Values estimated by a neural network.

With ML-HSE06, we obtain for rhombohedral Rb₂SnTe₃O₁₂ (#166) a predicted electronic band gap of 2.78 eV.

With ML-r²SCAN, we obtain for CdSi4O7 (Pmn21) a predicted electronic band gap of 3.18 eV.

With ML-r²SCAN+rVV10, we obtain for LaHCl2 (R3m) a predicted electronic band gap of 4.61 eV.

With ML-r²SCAN+D3, we obtain for amorphous strontium-silicon-antimony-selenium (21 at.% Sr, 20 at.% Si, 27 at.% Sb and 32 at.% Se) (remark: a learned potential made the glass) an energy of formation (E_form) of -0.66 eV/atom.

With ML-r²SCAN, we obtain for ZrMo2O8 (P213) an electron effective mass m* of 3.3 m_e.

Calculations on CoSn2 on ZnO(10-10) with ML-r²SCAN yield an interface energy of 0.77 J/m2.

With ML-HSE06, we obtain for rhombohedral Ge₂ZrTiO₆ (#160) (remark: without LO-TO splitting) a top zone-centre optical mode of 818 1/cm.

Calculations on a rhombohedral Li₃Zr₂Ge₂(0001) slab (#166) with ML-RPBE yield an E_ad of H using RPBE of -0.24 eV.

With ML-r²SCAN with HSE06 band edges, we obtain for Ti₂N on Si (001), with interfacial La (remark: this method failed a lab check) an electron Schottky barrier of 0.30 eV.

With ML-r²SCAN, we obtain for Sc5Tl6 (I4/mmm) a B_0 of 66 GPa.

Calculations on an amorphous SiO₂–HfO₂ dielectric stack incorporating a layer of Ca–In–O with cation fractions of 75% Ca and 25% In with ML-r²SCAN (remark: a learned potential made the glass; this method failed a lab check; the HfO2 is largely crystalline) yield a gate threshold voltage shift of -0.733 V.

Calculations on HfRh₃ on GaSb (001) with ML-r²SCAN yield an interface energy of 0.38 J/m2.